# Properties predicted by machine learning for real and hypothetical materials (not simulated directly)

amorphous Zr31Y24Ba23Si22 oxide / ML-r2SCAN (remark: a learned potential made the glass) / static dielectric constant: 15
Sn(100)/La2SiO5(−101) interface / ML-r2SCAN+rVV10 with HSE06 band edges / n-type Schottky barrier: 2.8 eV
SnMo/a-HfO2 / ML-r2SCAN (remark: a learned potential made the glass; this method failed a lab check) / effective work function of the metal on the dielectric: 4.3 eV
La(001)/YF3(111) interface / ML-r2SCAN+rVV10 with HSE06 band edges / n-type Schottky barrier: 2.5 eV
LiTaSeS [P63mc] / ML-r2SCAN / heat of formation: -1.3 eV per atom
I41/amd Sn(110) on Pnma TlF3(010) / ML-r2SCAN+rVV10 with HSE06 band edges (remark: this method failed a lab check) / n-type Schottky barrier: -0.7 eV
tetragonal AgInSe2(101)/hexagonal AlN(11-20) interface / ML-r2SCAN+rVV10 with HSE06 band edges / valence band step from AlN to AgInSe2: 1.6 eV
interface of GaSb0.1875As0.8125 with MgSe0.1875S0.8125 (substrate: GaAs(001)) / ML-HSE06+SOC (remark: this method failed a lab check) / valence band step from MgS0.8125Se0.1875 to GaAs0.8125Sb0.1875: 2.5 eV
LaMg2Cu2Sn2 [R-3m], (11-20) slab / ML-r2SCAN / E_surf: 0.9 J m-2
ScZr4AlSi2N [C2/m], (130) slab / ML-BEEF-vdW, on RPBE's structures / O adsorption energy (BEEF-vdW): -3.0 eV
K2HfH6 [Fm-3m], (111) slab, from the bulk band edges / ML-r2SCAN+rVV10 / VBM depth below vacuum: 5.0 eV
In2AlAsS3 [Cm], (100) slab, from the bulk band edges / ML-r2SCAN / VBM depth below vacuum: 5.8 eV